Estimates, from a fitted model

Columns: ML-estimated thermal conductivity [W/(cm K)]; ML-estimated melting temperature T_m [K]
Sc2Ca2SrO6, 0.0259 2174
monoclinic Rb0.2K1.8ZnBr4 (No. 4), 0.0061 714
Ca10O(VO4)6 (P-6), 0.0327 1656
AgCsS, 0.0061 939
PdSiS3, 0.083 1089
AuV6Cs2Br18, 0.0073 873
Cd5Sr2GeSb4As2, 0.0084 1042
tetragonal SnHfAs2 (No. 122), 0.099 1387
AgAlSrP2, 0.0237 1479
ZnAg2GeTe4, 0.0097 940
Li2NaBAs2O8, 0.0278 1093
I10K4ORe2, 0.00430 719
Sm2.94Pb0.06Fe5O12, 0.0424 1813
TiAg8O6, 0.0088 1140
BiTl9S6, 0.00419 761
Ta4LaP12, 0.051 1781
Zn6Sn2CsP7, 0.0174 1235
CoKSb, 0.0439 1011
Bi3PrSe2O4, 0.0114 1347
AuCl5, 0.0131 315
tetragonal Ru2K4I10O (No. 139), 0.00478 663
SrFMnBiS3, 0.0092 1304
Tl3FO4, 0.0266 1181
FeSb2O6, 0.126 1586